Approximate values from a learned model for known or invented materials (not calculations)

Mg2Ir5GaB2 (P4/mbm), (210) surface by ML-DFT (r2SCAN) → work function 4.58 eV
Fe (P4₁32), Rh as a dilute alloying solute by ML-DFT (r2SCAN) → heat of solution from its element -0.18 eV
Te₁₄H₁₂O₄ (P1̄) by ML-r2SCAN+rVV10 → hole mass 0.76 m_e
CsNb₂PS₁₀ (Pc) by ML-DFT (r2SCAN) → hole mass 5.7 m_e
Mg₂₄Pd₄Pt₂O₃ (R3̄m) by ML-DFT (r2SCAN) → estimated band gap 0.00 eV
CdIn2GaPSe5S (P4/m) by ML-DFT (r2SCAN) → hole mass 1.30 m_e
MgPt deposited on Al₂O₃ by ML-DFT (r2SCAN) (remark: a learned potential made the glass; this method failed a lab check) → effective work function 3.81 eV
Mg₂Zn₃Se₅ (110) (Cmc2₁) by ML-DFT (r2SCAN) → surface energy 0.40 J/m2
Fe₂Al₂H (100) (P4̄m2) by ML-DFT (r2SCAN) → work function 4.23 eV
ZnAl₂As₂Te (Cmc2₁) by ML-r2SCAN+rVV10 → bulk modulus 66 GPa
Ga₂AsP(001)–CoIn₂ interface by ML-r2SCAN with HSE06 band edges (remark: this method failed a lab check) → electron barrier 1.17 eV
crystalline NbAlC₂ deposited on Al₂O₃ by ML-DFT (r2SCAN) (remark: a learned potential made the glass) → unrelaxed work of separation 2.40 J/m²
amorphous Ga₁₃As₅₀Se₉S₂₈ (at.%) by an ML model of a learned potential → density 3.99 g/cm³
Ac12Si5S28 (P1) by ML-r2SCAN+rVV10 → estimated band gap 2.58 eV
Sr₄AuN₂ (131) (Cmcm) by ML-r2SCAN+rVV10 → work function 2.60 eV
c-BN(110)–Zr₃Co interface by ML-DFT (r2SCAN) → interface energy 2.50 J/m²